A machine-learned model estimated all of the following values to approximate the stated functional; they are not calculations or measurements. Some random noise has been added.

Q: What is the ML-DFT (r2SCAN) work of separation (relaxed, with the impurity staying on whichever surface gives the lower energy) for Sn(100) on LiTaO3(10-10) (lithium niobate structure) with Al at 1.06 monolayer coverage trapped beneath the film (remark: not checked against measurements)? A: 1.0 J/m^2.
For Sb on Ge's site next to interstitial Zr in zinc-blende SiGe (F-43m, an ordered alloy), we find the ML-hybrid DFT (HSE06) binding energy (positive if they attract) (between neutral defects) to be 0.6 eV.
Going by ML-r2SCAN+rVV10, the relaxed interfacial work of separation for the Co(0001)/CaF2(111) (fluorite structure) boundary decorated with a sheet density of 5.2e14 C atoms per cm² (remark: this method failed a lab check: a work of adhesion's change between two substrates) should be about 0.54 J/m^2.
Method: ML-hybrid DFT (HSE06); property: complex binding energy (energy cost of separating the pair) for neutral pair from neutral constituents; structure: the complex formed by an arsenic atom occupying a nitrogen lattice site and a selenium atom occupying a nitrogen lattice site in zincblende BN; value: 0.5 eV.
Estimated work of separation after relaxation for the Cu(001)/N-terminated TaN(0001) (tungsten carbide structure) interface with a sheet density of 6.7e14 Cl atoms per cm² (remark: this method has passed no lab check, and failed one on pairs that react) (ML-r2SCAN+rVV10): 0.5 J/m^2.
If ML-r2SCAN+rVV10 is used for the Pd(111)/BeAl2O4(100) (olivine structure) boundary decorated with Cl impurities at 9.7e14 cm⁻² (remark: this method failed a lab check: a work of adhesion's change between two substrates), the resulting separation energy per unit area (after relaxation, impurity kept on the side that minimizes the energy) is 0.89 J/m^2.
Applied to B on the Si sublattice at the plane of contact between La4Rh3 (relaxed from COD 1541074) and Si(111) (remark: an idealized interface), ML-DFT (r2SCAN) gives the solute segregation energy (energy with the dopant at its preferred interface site less that with it in the semiconductor) as -0.7 eV.
Within ML-hybrid DFT (HSE06), the complex binding energy (neutral pair from neutral constituents, positive = bound) for the (Na_i–Ag_B) defect complex in hexagonal BN comes to 5.2 eV.
When a pair made of antimony substituting for oxygen and sulfur substituting for oxygen (SbO–SO) in rock-salt MgO is treated with ML-hybrid DFT (HSE06), the binding energy Eb (neutral pair from neutral constituents, positive means attraction) is about 0.0 eV.
Property: interface segregation energy (lowest-energy interface site minus semiconductor bulk site); system: one C atom in an interstitial position at an interface site in the Cu/Si(110) stack (remark: an idealized interface); ML-DFT (r2SCAN) value: about -0.91 eV.
Estimated binding energy for an extra Ta atom on the monolayer adjacent to one Si atom in place of a host S atom in WS2 monolayer (remark: all defects neutral) (ML-hybrid DFT (HSE06)): about 1.36 eV.
The entry for Ba on Si's site next to Sb on C's site in 4H-SiC (P63mc) records the ML-hybrid DFT (HSE06) E_bind for neutral pair from neutral constituents (energy cost of separating the pair) as 1.21 eV.
